ML-DFT (r2SCAN) predicts that MoN<sub>3</sub>Y (space group R3c) has a phonon free energy at 600 K of -43 meV atom⁻¹.
ML-DFT (r2SCAN) gives O<sub>2</sub>Sc<sub>3</sub>Se<sub>2</sub> (space group C2/m) a real part of the relative permittivity at 633 nm of 4.3.